Crystal  Space group  Case  Functional  Remark  Result
Ba4 O12 P2 W1  R3m, rhombohedral  -  ML-r²SCAN  -  formation energy per atom -3.0 eV/atom
O23 Si1 Sn3 Ti9  Pca2_1, orthorhombic  -  ML-HSE  -  predicted band gap E_g 2.8 eV
HgCdAsBr  P2/m  -  ML-r²SCAN+rVV10  -  electron effective mass 0.19 m0
melt-quenched amorphous arsenic-antimony-tellurium (34 at.% As, 26 at.% Sb and 40 at.% Te)  -  -  an ML model of a learned potential  -  mass density 5.7 g cm⁻³
melt-quenched amorphous Si22.8Sr15.8O61.4  -  -  ML-r²SCAN  a learned potential made the glass  predicted energy gap including band tails 4.3 eV
Se4 Sr1 Tb2  Pnma, orthorhombic  -  ML-HSE  4f levels left out  predicted band gap E_g 2.1 eV
Sr-terminated strontium hafnate (101) (orthorhombic perovskite structure) with a tin(100) overlayer  -  -  ML-r²SCAN+rVV10 with HSE06 band edges  -  n-SBH 2.2 eV
Au1 Ni2 Ta1 Te4  P-42m, tetragonal  -  ML-r²SCAN+rVV10  -  rigidity modulus 20 GPa
C5H11AsO2S  P2_1, monoclinic  -  ML-r²SCAN+rVV10  -  electron effective mass 3 m0
hexagonal copper aluminum oxide (10-10)/gallium phosphide (100) junction  -  -  ML-r²SCAN+rVV10  this method failed a lab check  interfacial work of separation 0.7 J/m^2
As1 Sb1 Te3  P31c, trigonal  -  ML-r²SCAN+rVV10  -  rigidity modulus 20 GPa
magnesium aluminate (001) (spinel structure) with a barium(110) overlayer  -  -  ML-r²SCAN+rVV10 with HSE06 band edges  -  n-SBH 1.5 eV
Hf1 O6 Te2  P222, orthorhombic  hafnium vacancy defect, at the allowed chemical potentials that minimize its formation energy  ML-r²SCAN with HSE06 band edges  further charges may be stable  defect formation enthalpy with the Fermi energy at midgap 2.7 eV
YPt6Ga4  P-6m2  (20-23) surface  an ML model of the study of adsorption in HSE06 (starting from r²SCAN's structures)  -  HSE06 adsorption energy of CO -1.7 eV
Be1 C1 F1 Sc1  R-3m, rhombohedral  -  ML-r²SCAN, quasi-harmonic to first order  -  mean linear thermal expansion coefficient at 300 K from r2SCAN 10 ×10⁻⁶ K⁻¹
F8 Li2 Sr1 U1  P1, triclinic  -  ML-r²SCAN+U  -  formation energy per atom -3.8 eV/atom
Cu2V2O7  Fd-3m  -  ML-HSE  -  electronic dielectric constant 7.5
Sr2MgSb2  Cmc21  W on Sb's site  ML-r²SCAN+rVV10 with HSE06 band edges  further charges may be stable  ε(+/0) − E_v 0.2 eV
tin sesquisulfide (001) deposited on barium carbonate (001), lattice match 3  -  -  ML-r²SCAN+rVV10 with HSE06 band edges  -  valence-band edge of Sn2S3 above that of BaCO3 1.0 eV
amorphous Hf35Sb13Te52  -  -  ML-r²SCAN with HSE06's shift  a learned potential made the glass; this method failed a lab check  predicted Tauc optical gap 1.5 eV
amorphous niobium-manganese-boron (67 at.% Nb, 21 at.% Mn and 12 at.% B)  -  -  ML-r²SCAN  a learned potential made the glass  energy of formation 0.1 eV/atom
melt-quenched amorphous Zr13Ta11.2Ba10.9O64.9  -  -  ML-r²SCAN+rVV10  a learned potential made the glass  mass density 6.2 g cm⁻³
Si10Sn3Ge3Pb10  Aea2  (100) surface  ML-r²SCAN  -  specific surface energy 0.4 J/m^2
B1 Ga1 La1 Zn2  Cmcm, orthorhombic  -  ML-r²SCAN  -  compression modulus 88 GPa
Li1 O6 Sc1 Ti2  R-3, rhombohedral  -  ML-PBE0  -  electronic dielectric constant 4.2
PrZn2Ga5Co4  P21  (100) surface  an ML model of the study of adsorption in HSE06+D4 (starting from r²SCAN's structures)  -  hydrogen adsorption energy E_ads at the HSE06-D4 level -0.7 eV
Fe4 Ru1 (013)  Fmmm, orthorhombic  -  ML-r²SCAN  -  WF 4.4 eV
Cs2 Pd1 Se8 (112)  I4_1/acd, tetragonal  -  ML-r²SCAN+rVV10  -  specific surface energy 0.3 J/m^2
silver(111) on top of Sr3P2O8(0001)  -  -  ML-r²SCAN+rVV10 with HSE06 band edges  this method failed a lab check  n-SBH 5.0 eV
Ga0.5625In0.4375Sb/Ga0.875In0.125Sb, pseudomorphic on GaSb(001)  -  -  ML-HSE06+SOC  this method failed a lab check  valence-band edge of In0.4375Ga0.5625Sb above that of In0.125Ga0.875Sb 0.1 eV
Cd0.9375Zn0.0625S/gallium phosphide, pseudomorphic on Cd0.125Mg0.875Se(001)  -  -  ML-HSE06+SOC  this method failed a lab check  valence-band edge of Zn0.0625Cd0.9375S above that of GaP -1.2 eV
Fe3Al2Si4(001)/molybdenum(110) junction  -  -  ML-r²SCAN+rVV10  this method failed a lab check  interfacial work of separation 4.5 J/m^2